Predictions of a model fitted to DFT for known or invented materials (not simulated directly).

- C14F16N14Zn (C2/m): ML-r2SCAN+rVV10 shifted to the HSE06 gap Abbe value 38.3